Estimates from a network trained on simulations for possibly hypothetical materials

Calculations on a film of crystalline Ta3TiN4 on a-ZrO2, with 7 interfacial O atoms per nm² with ML-r²SCAN (remark: a learned potential made the glass; this method failed a lab check) yield a gate electrode EWF of 4.9 eV.

With ML-r2SCAN+rVV10, we obtain for Fm-3m Al(111) on F-43m GaAs(110) (remark: this method failed a lab check) a work of separation of 0.9 J m⁻².

Calculations on Fe3Si on a Si(100) substrate, with segregated Sn with ML-r²SCAN yield an interface energy per unit area of 2.1 J m⁻².

With ML-r²SCAN, we obtain for a dilute Co impurity in Pt a solution energy E_sol (elemental solute reference) of -0.6 eV.

Calculations on the (01-12) facet of copper manganese vanadium sulfide (Cu2MnV3S8) (space group R-3m, No. 166) with ML-r²SCAN yield an electron work function of 5.6 eV.

With ML-r2SCAN with HSE06 band edges, we obtain for FeB4 on a Ge(100) substrate (remark: this method failed a lab check) an n-SBH of 0.6 eV.

With ML-r2SCAN on a learned potential's paths, we obtain for N migration by the vacancy mechanism in WN (space group P-6m2) (path: the easiest) an activation energy for migration of 1.5 eV.

With an ML model of a dielectric-dependent hybrid + SOC, we obtain for the NaSbO3/Ca0.5Pb0.5Hf0.5Ti0.5O3 interface, strained to PbSnO3 (001) (remark: this method failed a lab check) a conduction band offset ΔEc (positive if lower in NaSbO3) of 2.1 eV.

Calculations on the (110) facet of cadmium molybdenum telluride (CdMoTe2) (space group C2/m, No. 12) with ML-BEEF-vdW, on RPBE's structures yield a H adsorption energy (BEEF-vdW) of 0.3 eV.

With ML-HSE06, we obtain for BaAg2GeTeO3 (space group P1, No. 1) an electronic contribution to the dielectric constant of 5.0.

Calculations on the (01-12) facet of B3O3N (space group R32, No. 155) with ML-r²SCAN yield a VBM depth below vacuum of 6.9 eV.

Calculations on In0.4375Ga0.5625Sb/Al0.5625Ga0.4375As0.4375Sb0.5625 on GaSb(110) with ML-HSE06 + SOC (remark: this method failed a lab check) yield a valence band offset ΔEv (positive if lower in Al0.5625Ga0.4375As0.4375Sb0.5625) of 0.6 eV.

Calculations on the (101) facet of strontium silver antimonide (SrAgSb) (space group Pnma, No. 62) (from the bulk band edges) with ML-HSE06 yield a VBM depth below vacuum of 2.7 eV.

Calculations on I-42d AgGaSe2(103) on P63/mmc C(0001) with ML-r2SCAN+rVV10 (remark: this method failed a lab check) yield a work of separation of 0.2 J m⁻².

Calculations on the a-Sr0.6Nd0.4O0.87N0.22/1L MoS2 heterojunction with ML-r2SCAN with hybrid band edges (remark: a learned potential made the glass; this method failed a lab check; 4f levels left out) yield a conduction band discontinuity (Sr0.6Nd0.4O0.87N0.22 relative to MoS2) of 2.0 eV.

Calculations on a neutral vacancy on the Hf sublattice (VHf) in HfAsTe (space group P4/nmm, No. 129) (Hf-rich conditions) with ML-r²SCAN yield a ΔEf of 3.4 eV.

With an ML model of a learned potential, we obtain for melt-quenched amorphous Si0.73Y0.27O1.73N0.09 a mass density of 3.1 g/cm3.

With ML-r2SCAN+rVV10, we obtain for a-Ag36Te29Se35 (at.%) (remark: a learned potential made the glass) a ΔEf of 0.0 eV atom⁻¹.

With ML-r2SCAN+rVV10 with HSE06 band edges, we obtain for 1T-TaSe2/1L PbI2 (remark: this method failed a lab check) an n-SBH of 0.7 eV.

With an ML model of a dielectric-dependent hybrid + SOC, we obtain for the BiAlO3/CaSnO3 interface, strained to KTaO3 (001) (remark: this method failed a lab check) a valence band offset ΔEv (positive if lower in CaSnO3) of 1.3 eV.

With ML-r²SCAN, we obtain for Y3Ag3Zn2 (space group P-62m) an E_form of -0.3 eV atom⁻¹.

With ML-HSE06, on the structure from r2SCAN+rVV10, we obtain for GeTe2 (space group I-42d, No. 122) an electronic contribution to the relative permittivity at the HSE06 level of 10.

With ML-r2SCAN+rVV10, we obtain for the P63/mmc AuSn(10-11)/R-3m KNdTe2(10-14) interface (remark: this method failed a lab check) a work of separation of 0.8 J m⁻².

With ML-r²SCAN, we obtain for vanadium iron nickel selenide (VFe9Ni2Se18) (space group R-3, No. 148) a Drude plasma frequency of 1.2 eV.